Rough figures, taken from calculations and perturbed at random

approximate DFT-HSE06 predicts that the carbon-hafnium pair (CO–HfZr) in monoclinic ZrO₂ [P2₁/c] has a (2-/+) defect level below the bottom of the conduction band of 2.64 eV.
approximate DFT-HSE06 predicts that Al on Si's site next to B on Si's site in 4H-SiC [P63mc] has a (2-/-) defect level below the bottom of the conduction band of 2.06 eV.
approximate DFT-HSE06 gives the fluorine-gallium pair (FO–GaAl) in theta-Al₂O₃ a (-/+) defect level below the bottom of the conduction band of 1.34 eV.